Rough figures, taken from calculations and perturbed at random

{"compound": "baddeleyite (zirconium oxide)", "system": "F(O)-Nb(Zr)", "method": "approximate HSE06", "E_bind (energy released on pairing) for F(O) (q = +1) + Nb(Zr) (q = +1) → (F(O)–Nb(Zr)) (q = +2) [eV]": -0.07}
{"compound": "wurtzite aluminum nitride", "space_group": "P63mc", "system": "C(N)-Ga(Al)", "method": "approximate HSE06", "remark": "C_N–Ga_Al(+5) may not be converged; C_N(+5) may not be converged", "E_bind (energy released on pairing) for p-type limit, EF = Ev [eV]": 0.71}
{"compound": "zinc blende indium(III) phosphide", "space_group": "F-43m", "system": "P(In)-Sn(In)", "method": "approximate HSE06", "E_bind (energy released on pairing) for neutral defects [eV]": 0.06}
{"compound": "polar orthorhombic hafnium dioxide", "space_group": "Pca21", "system": "Mg(Hf)-H(i)", "method": "approximate HSE06", "remark": "the host may rearrange around Mg_Hf–H_i(+2); a lower state of Mg_Hf–H_i(+2) may be missing; the host may rearrange around Mg_Hf(+1)", "E_bind (energy released on pairing) for Mg(Hf) (q = +1) + H(i) (q = +1) → (Mg(Hf)–H(i)) (q = +2) [eV]": 0.47}
{"compound": "alpha-quartz silicon dioxide", "system": "F(i)-H(i)", "method": "approximate HSE06", "remark": "F_i can rearrange into a lower defect", "E_bind (energy released on pairing) for F(i) (q = -1) + H(i) (q = -1) → (F(i)–H(i)) (q = -2) [eV]": -0.38}
{"compound": "wurtzite gallium(III) nitride", "system": "Fe(Ga)-Ga(i)", "method": "approximate HSE06", "remark": "Fe_Ga–Ga_i(+3) has rearranged away from the named sites", "E_bind (energy released on pairing) for Fe(Ga) (q = 0) + Ga(i) (q = +3) → (Fe(Ga)–Ga(i)) (q = +3) [eV]": 1.41}
{"compound": "silicon-I", "system": "Au(Si)-Sb(Si)", "method": "approximate HSE06", "E_bind (energy released on pairing) for n-type limit, EF = Ec [eV]": 1}
{"compound": "4H-SiC", "space_group": "P63mc", "system": "Si on C's site next to Si on C's site", "method": "approximate HSE06", "E_bind (energy released on pairing) for neutral defects [eV]": -0.23}
{"compound": "zinc-blende SiGe", "space_group": "F-43m", "system": "As on Si's site next to interstitial F, an ordered alloy", "method": "approximate HSE06", "remark": "F_i can rearrange into a lower defect", "E_bind (energy released on pairing) for As(Si) (q = +1) + F(i) (q = -1) → (As(Si)–F(i)) (q = 0) [eV]": 0.41}
{"compound": "alpha-aluminium oxide", "system": "C(Al)-V(Al)", "method": "approximate HSE06", "remark": "v_Al can rearrange into a lower defect", "E_bind (energy released on pairing) for neutral defects [eV]": 5.02}
{"compound": "HfZrO4", "space_group": "Pc", "system": "Si on Hf's site next to a vacancy of Hf, an ordered alloy", "method": "approximate HSE06", "remark": "Si_Hf–v_Hf(-4) may not be converged; some electrons of Si_Hf(-2) may be the host's own; v_Hf can rearrange into a lower defect", "E_bind (energy released on pairing) for n-type limit, EF = Ec [eV]": -0.12}
{"compound": "sinoite (disilicon dinitride oxide)", "system": "F(O)-V(N)", "method": "approximate HSE06", "remark": "F_O–v_N can rearrange into a lower defect; v_N(+3) can rearrange into a lower defect; v_N can rearrange into a lower defect", "E_bind (energy released on pairing) for p-type limit, EF = Ev [eV]": -1.34}
{"compound": "HfSiO4", "space_group": "I41/amd", "system": "N on O's site next to Ti on Hf's site", "method": "approximate HSE06", "remark": "N_O–Ti_Hf(+5) may not be converged; the host may rearrange around N_O–Ti_Hf(+5); N_O(+5) may not be converged; the host may rearrange around N_O(+5)", "E_bind (energy released on pairing) for N(O) (q = +5) + Ti(Hf) (q = 0) → (N(O)–Ti(Hf)) (q = +5) [eV]": -0.04}
{"compound": "β-silicon nitride", "space_group": "P63/m", "system": "Mg(Si)-O(i)", "method": "approximate HSE06", "remark": "the host may rearrange around Mg_Si–O_i(-4); Mg_Si–O_i(-4) may not be converged; Mg_Si–O_i can rearrange into a lower defect; the host may rearrange around O_i(-2)", "E_bind (energy released on pairing) for Mg(Si) (q = -2) + O(i) (q = -2) → (Mg(Si)–O(i)) (q = -4) [eV]": -1.18}
{"compound": "InGaZnO4", "space_group": "P2/m", "system": "N on O's site next to N on O's site, an ordered alloy", "method": "approximate HSE06", "remark": "N_O–N_O(+3) may not be converged; the host may rearrange around N_O(+3); N_O(+3) may not be converged", "E_bind (energy released on pairing) for N(O) (q = 0) + N(O) (q = +3) → (N(O)–N(O)) (q = +3) [eV]": 3.02}
{"compound": "beta-gallia", "system": "Fe(Ga)-Zn(Ga)", "method": "approximate HSE06", "E_bind (energy released on pairing) for Fe(Ga) (q = 0) + Zn(Ga) (q = -1) → (Fe(Ga)–Zn(Ga)) (q = -1) [eV]": -0.33}